Values estimated by a neural network (not first-principles results)

At the ML-r²SCAN+rVV10 with HSE06 band edges level, hexagonal AlN(101̄0) with a rhombohedral Bi₃Se₄(0001) overlayer (remark: this method failed a lab check) shows an electron barrier of 3.4 eV.